Properties predicted by machine learning.

amorphous Ta0.7Sc0.3O2.2/GaN heterojunction | ML-r²SCAN with hybrid band edges (remark: a learned potential made the glass; this method failed a lab check) | ΔEc (Ta0.7Sc0.3O2.2 relative to GaN): 1.5 eV
amorphous Hf0.7B0.3O1.85/GaN heterojunction | ML-r²SCAN with hybrid band edges (remark: a learned potential made the glass; this method failed a lab check) | ΔEc (Hf0.7B0.3O1.85 relative to GaN): 2.4 eV
amorphous TaO2.14P0.24/GaSb heterojunction | ML-r²SCAN with hybrid band edges (remark: a learned potential made the glass; this method failed a lab check) | ΔEc (Ta1O2.14P0.24 relative to GaSb): 1.4 eV
amorphous P0.6Ta0.4O1.9 on GaN | ML-r²SCAN with hybrid band edges (remark: a learned potential made the glass; this method failed a lab check) | ΔEc (P0.6Ta0.4O1.9 relative to GaN): 2.5 eV
amorphous Nb0.9Sc0.1O2.4/InAs heterojunction | ML-r²SCAN with hybrid band edges (remark: a learned potential made the glass; this method failed a lab check) | ΔEc (Nb0.9Sc0.1O2.4 relative to InAs): 2.1 eV
amorphous Eu0.6Si0.4O1.7/GaN heterojunction | ML-r²SCAN with hybrid band edges (remark: a learned potential made the glass; this method failed a lab check) | ΔEc (Eu0.6Si0.4O1.7 relative to GaN): 2.2 eV
amorphous Hf1O1.71N0.19 on SiGe | ML-r²SCAN with hybrid band edges (remark: a learned potential made the glass; this method failed a lab check) | ΔEc (Hf1O1.71N0.19 relative to SiGe): 1.8 eV
amorphous P0.7Si0.3O2.35/GaN heterojunction | ML-r²SCAN with hybrid band edges (remark: a learned potential made the glass; this method failed a lab check) | ΔEc (P0.7Si0.3O2.35 relative to GaN): 4.7 eV
amorphous Ti0.6Sc0.4O1.8 on GaN | ML-r²SCAN with hybrid band edges (remark: a learned potential made the glass; this method failed a lab check) | ΔEc (Ti0.6Sc0.4O1.8 relative to GaN): 0.9 eV
amorphous Tb0.6Si0.4O1.46N0.16 on GaN | ML-r²SCAN with hybrid band edges (remark: a learned potential made the glass; this method failed a lab check; 4f levels left out) | ΔEc (Tb0.6Si0.4O1.46N0.16 relative to GaN): 2.3 eV
amorphous Sn0.6Ta0.4O2.2/GaN heterojunction | ML-r²SCAN with hybrid band edges (remark: a learned potential made the glass; this method failed a lab check) | ΔEc (Sn0.6Ta0.4O2.2 relative to GaN): 0.0 eV
amorphous Mg0.9P0.1O1.15/InP heterojunction | ML-r²SCAN with hybrid band edges (remark: a learned potential made the glass; this method failed a lab check) | ΔEc (Mg0.9P0.1O1.15 relative to InP): 2.5 eV